Neural-network predictions (not calculations)

Crystal & Symmetry & System & Functional & Specific surface energy [J/m²] \\
\hline
rhombohedral ruthenium tungsten oxide (RuWO$_6$) & R-3 & (10-11) surface plane & ML-r²SCAN & 0.62 \\
tetragonal ordered Ta$_{0.4}$Nb$_{0.6}$Re & P4/mmm & (001) surface plane & ML-r²SCAN & 3.53 \\
trigonal Cs$_2$La$_2$Na$_4$Nb$_4$O$_{19}$Pb$_2$ & P-3 & (01-12) surface plane & ML-r²SCAN & 0.54 \\
tetragonal bismuth lithium bromide (BiLiBr$_4$) & I4$_1$/a & (101) surface plane & ML-r²SCAN & 0.12 \\